# Output of a DFT surrogate for possibly hypothetical materials (not first-principles results)

[ML-r2SCAN] YSn6 (Pm-3m), (110)-oriented surface: WF = 4.03 eV
[ML-HSE06 with spin–orbit coupling] InAs/Zn0.1875Mg0.8125S0.75Se0.25 heterojunction (substrate: InP(001)) (remark: this method failed a lab check): barrier height for holes going from InAs to Zn0.1875Mg0.8125S0.75Se0.25 = 1.92 eV
[ML-r2SCAN+rVV10 with HSE06 band edges] ScAl3(111)/Ba2OTe(001) interface (remark: this method failed a lab check): φBn = 0.57 eV
[ML-HSE06] Sn2SiO6 (P42/mnm): ΔEf = -1.95 eV/atom
[ML-r2SCAN+rVV10] BaAu2SiSeS3 (P1) (remark: without LO-TO splitting): highest-frequency Γ mode without LO–TO splitting = 499 cm^-1
[ML-HSE06 with spin–orbit coupling] ZnxMg1−xSe (x = 0.75)/GaAs1−xSbx (x = 0.3125) heterojunction (substrate: GaAs(001)) (remark: this method failed a lab check): barrier height for electrons going from Zn0.75Mg0.25Se to GaAs0.6875Sb0.3125 = -0.06 eV
[ML-r2SCAN+rVV10] bilayer MgCu3Cl2(OH)6 (remark: this method failed a lab check): work of adhesion (Wad) = 0.740 J m-2
[ML-r2SCAN+rVV10] monolayer InSe on TaN(110): unrelaxed interfacial cleavage energy = 4.00 J m-2
[ML-r2SCAN] Ba2Cu2HfS5 (C2/m), at 300 kelvin: isotopically pure κph = 1.92 W/mK
[ML-r2SCAN] amorphous SiO2/HfO2 stack with a layer of mercury oxide at a cation areal density of 3.6×10¹⁴ cm⁻² (remark: a learned potential made the glass; this method failed a lab check; the HfO2 is largely crystalline): threshold-voltage change (ΔVTH) = -0.661 V
[ML-r2SCAN] HfPbO4 (I41/a), Pb_Hf + Hf_Pb antisite pair, charge: 0: ΔE for site exchange of a nearby atom pair = 1.14 eV
[ML-r2SCAN] Al3Re in contact with a-Al2O3 (remark: a learned potential made the glass): work of separation with slabs frozen at the interface geometry = 1.72 J m-2